ML estimates for known or invented materials (not first-principles results).

crystal  space group  method  result
TaScSr₄O₈  P1̄  ML-r²SCAN  static dielectric constant 25.7
Sc₅Y₃O₁₂  Ia3̄d  ML-r2SCAN, averaged at 300 K, over all directions  average hole effective mass 3.3 m₀